Output of a DFT surrogate for materials that may not exist (not first-principles results):

β-Al<sub>1.5</sub>Ga<sub>0.5</sub>O<sub>3</sub>/β-Ga<sub>2</sub>O<sub>3</sub> (substrate: β-Al<sub>0.75</sub>In<sub>0.5</sub>Ga<sub>0.75</sub>O<sub>3</sub>(−201)) by an ML model of a dielectric-dependent hybrid with spin–orbit coupling (remark: this method failed a lab check) → conduction-band offset (β-Ga<sub>2</sub>O<sub>3</sub> minus β-Al<sub>1.5</sub>Ga<sub>0.5</sub>O<sub>3</sub>) -1.17 eV
K<sub>0.5</sub>Na<sub>0.5</sub>NbO<sub>3</sub>/YScO<sub>3</sub> (substrate: Ba<sub>0.5</sub>Pb<sub>0.5</sub>TiO<sub>3</sub>(001)) by an ML model of a dielectric-dependent hybrid with spin–orbit coupling (remark: this method failed a lab check) → conduction-band offset (YScO<sub>3</sub> minus K<sub>0.5</sub>Na<sub>0.5</sub>NbO<sub>3</sub>) 3.61 eV
β-Al<sub>1.25</sub>Ga<sub>0.75</sub>O<sub>3</sub>/β-Al<sub>1.25</sub>In<sub>0.5</sub>Ga<sub>0.25</sub>O<sub>3</sub> (substrate: β-Al<sub>0.75</sub>In<sub>0.25</sub>GaO<sub>3</sub>(001)) by an ML model of a dielectric-dependent hybrid with spin–orbit coupling (remark: this method failed a lab check) → conduction-band offset (β-Al<sub>1.25</sub>In<sub>0.5</sub>Ga<sub>0.25</sub>O<sub>3</sub> minus β-Al<sub>1.25</sub>Ga<sub>0.75</sub>O<sub>3</sub>) -0.64 eV
KTaO<sub>3</sub>/Ba<sub>0.5</sub>Pb<sub>0.5</sub>SnO<sub>3</sub> (substrate: BaSnO<sub>3</sub>(001)) by an ML model of a dielectric-dependent hybrid with spin–orbit coupling (remark: this method failed a lab check) → conduction-band offset (Ba<sub>0.5</sub>Pb<sub>0.5</sub>SnO<sub>3</sub> minus KTaO<sub>3</sub>) -0.59 eV
NaTa<sub>0.25</sub>Nb<sub>0.75</sub>O<sub>3</sub>/SrTiO<sub>3</sub> (substrate: BaTiO<sub>3</sub>(001)) by an ML model of a dielectric-dependent hybrid with spin–orbit coupling (remark: this method failed a lab check) → conduction-band offset (SrTiO<sub>3</sub> minus NaTa<sub>0.25</sub>Nb<sub>0.75</sub>O<sub>3</sub>) 0.30 eV
β-AlIn0.25Ga0.75O3/β-AlIn0.5Ga0.5O3 on β-Al0.75In0.5Ga0.75O3(010) by an ML model of a dielectric-dependent hybrid with spin–orbit coupling (remark: this method failed a lab check) → conduction-band offset (β-AlIn<sub>0.5</sub>Ga<sub>0.5</sub>O<sub>3</sub> minus β-AlIn<sub>0.25</sub>Ga<sub>0.75</sub>O<sub>3</sub>) -0.51 eV
β-In<sub>0.5</sub>Ga<sub>1.5</sub>O<sub>3</sub>/β-Al<sub>0.5</sub>Ga<sub>1.5</sub>O<sub>3</sub> (substrate: β-Ga<sub>2</sub>O<sub>3</sub>(001)) by an ML model of a dielectric-dependent hybrid with spin–orbit coupling (remark: this method failed a lab check) → conduction-band offset (β-Al<sub>0.5</sub>Ga<sub>1.5</sub>O<sub>3</sub> minus β-In<sub>0.5</sub>Ga<sub>1.5</sub>O<sub>3</sub>) 0.71 eV
β-Al<sub>1.5</sub>In<sub>0.25</sub>Ga<sub>0.25</sub>O<sub>3</sub>/β-Al<sub>1.25</sub>In<sub>0.25</sub>Ga<sub>0.5</sub>O<sub>3</sub> (substrate: β-Ga<sub>2</sub>O<sub>3</sub>(001)) by an ML model of a dielectric-dependent hybrid with spin–orbit coupling (remark: this method failed a lab check) → conduction-band offset (β-Al<sub>1.25</sub>In<sub>0.25</sub>Ga<sub>0.5</sub>O<sub>3</sub> minus β-Al<sub>1.5</sub>In<sub>0.25</sub>Ga<sub>0.25</sub>O<sub>3</sub>) -0.21 eV
YAl<sub>0.5</sub>Sc<sub>0.5</sub>O<sub>3</sub>/AgTaO<sub>3</sub> (substrate: LaAl<sub>0.25</sub>Sc<sub>0.75</sub>O<sub>3</sub>(001)) by an ML model of a dielectric-dependent hybrid with spin–orbit coupling (remark: this method failed a lab check) → conduction-band offset (AgTaO<sub>3</sub> minus YAl<sub>0.5</sub>Sc<sub>0.5</sub>O<sub>3</sub>) -2.56 eV
β-Al<sub>0.25</sub>In<sub>0.25</sub>Ga<sub>1.5</sub>O<sub>3</sub>/β-AlInO<sub>3</sub> (substrate: β-Al<sub>0.5</sub>In<sub>0.5</sub>GaO<sub>3</sub>(010)) by an ML model of a dielectric-dependent hybrid with spin–orbit coupling (remark: this method failed a lab check) → conduction-band offset (β-AlInO<sub>3</sub> minus β-Al<sub>0.25</sub>In<sub>0.25</sub>Ga<sub>1.5</sub>O<sub>3</sub>) 0.13 eV
Sr0.5Pb0.5Hf0.25Ti0.75O3/La0.5Bi0.5Al0.25Sc0.75O3 on LaScO3(001) by an ML model of a dielectric-dependent hybrid with spin–orbit coupling (remark: this method failed a lab check) → conduction-band offset (La<sub>0.5</sub>Bi<sub>0.5</sub>Al<sub>0.25</sub>Sc<sub>0.75</sub>O<sub>3</sub> minus Sr<sub>0.5</sub>Pb<sub>0.5</sub>Hf<sub>0.25</sub>Ti<sub>0.75</sub>O<sub>3</sub>) 0.86 eV
β-Al<sub>1.5</sub>In<sub>0.5</sub>O<sub>3</sub>/β-In<sub>0.25</sub>Ga<sub>1.75</sub>O<sub>3</sub> (substrate: β-Al<sub>0.5</sub>In<sub>0.25</sub>Ga<sub>1.25</sub>O<sub>3</sub>(001)) by an ML model of a dielectric-dependent hybrid with spin–orbit coupling (remark: this method failed a lab check) → conduction-band offset (β-In<sub>0.25</sub>Ga<sub>1.75</sub>O<sub>3</sub> minus β-Al<sub>1.5</sub>In<sub>0.5</sub>O<sub>3</sub>) -0.95 eV
β-Al<sub>1.25</sub>Ga<sub>0.75</sub>O<sub>3</sub>/β-Al<sub>0.5</sub>Ga<sub>1.5</sub>O<sub>3</sub> (substrate: β-Al<sub>0.75</sub>In<sub>0.25</sub>GaO<sub>3</sub>(010)) by an ML model of a dielectric-dependent hybrid with spin–orbit coupling (remark: this method failed a lab check) → conduction-band offset (β-Al<sub>0.5</sub>Ga<sub>1.5</sub>O<sub>3</sub> minus β-Al<sub>1.25</sub>Ga<sub>0.75</sub>O<sub>3</sub>) -0.82 eV
β-Al<sub>1.5</sub>Ga<sub>0.5</sub>O<sub>3</sub>/β-Al<sub>0.75</sub>In<sub>0.5</sub>Ga<sub>0.75</sub>O<sub>3</sub> (substrate: β-Al<sub>0.5</sub>In<sub>0.25</sub>Ga<sub>1.25</sub>O<sub>3</sub>(−201)) by an ML model of a dielectric-dependent hybrid with spin–orbit coupling (remark: this method failed a lab check) → conduction-band offset (β-Al<sub>0.75</sub>In<sub>0.5</sub>Ga<sub>0.75</sub>O<sub>3</sub> minus β-Al<sub>1.5</sub>Ga<sub>0.5</sub>O<sub>3</sub>) -0.95 eV
Sr<sub>0.5</sub>Pb<sub>0.5</sub>SnO<sub>3</sub>/LaAl<sub>0.5</sub>In<sub>0.5</sub>O<sub>3</sub> (substrate: PbZr<sub>0.75</sub>Ti<sub>0.25</sub>O<sub>3</sub>(001)) by an ML model of a dielectric-dependent hybrid with spin–orbit coupling (remark: this method failed a lab check) → conduction-band offset (LaAl<sub>0.5</sub>In<sub>0.5</sub>O<sub>3</sub> minus Sr<sub>0.5</sub>Pb<sub>0.5</sub>SnO<sub>3</sub>) 2.36 eV
LaAl<sub>0.75</sub>Sc<sub>0.25</sub>O<sub>3</sub>/Sr<sub>0.5</sub>Pb<sub>0.5</sub>Hf<sub>0.75</sub>Ti<sub>0.25</sub>O<sub>3</sub> (substrate: SrZr<sub>0.25</sub>Hf<sub>0.75</sub>O<sub>3</sub>(001)) by an ML model of a dielectric-dependent hybrid with spin–orbit coupling (remark: this method failed a lab check) → conduction-band offset (Sr<sub>0.5</sub>Pb<sub>0.5</sub>Hf<sub>0.75</sub>Ti<sub>0.25</sub>O<sub>3</sub> minus LaAl<sub>0.75</sub>Sc<sub>0.25</sub>O<sub>3</sub>) -1.43 eV
β-Al<sub>0.75</sub>Ga<sub>1.25</sub>O<sub>3</sub>/β-Al<sub>0.5</sub>In<sub>0.5</sub>GaO<sub>3</sub> (substrate: β-Al<sub>0.25</sub>In<sub>0.5</sub>Ga<sub>1.25</sub>O<sub>3</sub>(010)) by an ML model of a dielectric-dependent hybrid with spin–orbit coupling (remark: this method failed a lab check) → conduction-band offset (β-Al<sub>0.5</sub>In<sub>0.5</sub>GaO<sub>3</sub> minus β-Al<sub>0.75</sub>Ga<sub>1.25</sub>O<sub>3</sub>) -0.67 eV
Sr<sub>0.5</sub>Pb<sub>0.5</sub>SnO<sub>3</sub>/SrSnO<sub>3</sub> (substrate: Ba<sub>0.5</sub>Sr<sub>0.5</sub>Hf<sub>0.75</sub>Ti<sub>0.25</sub>O<sub>3</sub>(001)) by an ML model of a dielectric-dependent hybrid with spin–orbit coupling (remark: this method failed a lab check) → conduction-band offset (SrSnO<sub>3</sub> minus Sr<sub>0.5</sub>Pb<sub>0.5</sub>SnO<sub>3</sub>) -0.10 eV
BaHf<sub>0.5</sub>Ti<sub>0.5</sub>O<sub>3</sub>/PbHfO<sub>3</sub> (substrate: NdGaO<sub>3</sub>(001)) by an ML model of a dielectric-dependent hybrid with spin–orbit coupling (remark: this method failed a lab check) → conduction-band offset (PbHfO<sub>3</sub> minus BaHf<sub>0.5</sub>Ti<sub>0.5</sub>O<sub>3</sub>) -0.22 eV
PbHf<sub>0.25</sub>Sn<sub>0.75</sub>O<sub>3</sub>/LaGa<sub>0.25</sub>Sc<sub>0.75</sub>O<sub>3</sub> (substrate: SrZr<sub>0.25</sub>Sn<sub>0.75</sub>O<sub>3</sub>(001)) by an ML model of a dielectric-dependent hybrid with spin–orbit coupling (remark: this method failed a lab check) → conduction-band offset (LaGa<sub>0.25</sub>Sc<sub>0.75</sub>O<sub>3</sub> minus PbHf<sub>0.25</sub>Sn<sub>0.75</sub>O<sub>3</sub>) 2.28 eV
β-Al<sub>0.25</sub>In<sub>0.25</sub>Ga<sub>1.5</sub>O<sub>3</sub>/β-AlIn<sub>0.25</sub>Ga<sub>0.75</sub>O<sub>3</sub> (substrate: β-In<sub>0.25</sub>Ga<sub>1.75</sub>O<sub>3</sub>(−201)) by an ML model of a dielectric-dependent hybrid with spin–orbit coupling (remark: this method failed a lab check) → conduction-band offset (β-AlIn<sub>0.25</sub>Ga<sub>0.75</sub>O<sub>3</sub> minus β-Al<sub>0.25</sub>In<sub>0.25</sub>Ga<sub>1.5</sub>O<sub>3</sub>) 0.49 eV
β-Al<sub>0.25</sub>In<sub>0.5</sub>Ga<sub>1.25</sub>O<sub>3</sub>/β-Al<sub>0.75</sub>Ga<sub>1.25</sub>O<sub>3</sub> (substrate: β-Al<sub>0.75</sub>In<sub>0.25</sub>GaO<sub>3</sub>(001)) by an ML model of a dielectric-dependent hybrid with spin–orbit coupling (remark: this method failed a lab check) → conduction-band offset (β-Al<sub>0.75</sub>Ga<sub>1.25</sub>O<sub>3</sub> minus β-Al<sub>0.25</sub>In<sub>0.5</sub>Ga<sub>1.25</sub>O<sub>3</sub>) 0.81 eV
SrHfO<sub>3</sub>/NaSbO<sub>3</sub> (substrate: SrTiO<sub>3</sub>(001)) by an ML model of a dielectric-dependent hybrid with spin–orbit coupling (remark: this method failed a lab check) → conduction-band offset (NaSbO<sub>3</sub> minus SrHfO<sub>3</sub>) -3.55 eV
SrSn<sub>0.75</sub>Ge<sub>0.25</sub>O<sub>3</sub>/NaTa<sub>0.5</sub>Sb<sub>0.5</sub>O<sub>3</sub> (substrate: GdScO<sub>3</sub>(001)) by an ML model of a dielectric-dependent hybrid with spin–orbit coupling (remark: this method failed a lab check) → conduction-band offset (NaTa<sub>0.5</sub>Sb<sub>0.5</sub>O<sub>3</sub> minus SrSn<sub>0.75</sub>Ge<sub>0.25</sub>O<sub>3</sub>) 0.85 eV